Compound	Method	Remark	Electron barrier [eV]
1L-HfSe2/Ta2Se interface	ML-r2SCAN+rVV10 with HSE06 band edges	this method failed a lab check	0.18
monolayer SnS on VSe2	ML-r2SCAN+rVV10 with HSE06 band edges	this method failed a lab check	1.78
1L-MoSSe (S side down)/Nb (100) interface	ML-r2SCAN+rVV10 with HSE06 band edges	this method failed a lab check	0.85
1L-MoSSe (S side down)/Ti2CCl2 interface	ML-r2SCAN+rVV10 with HSE06 band edges	this method failed a lab check	0.38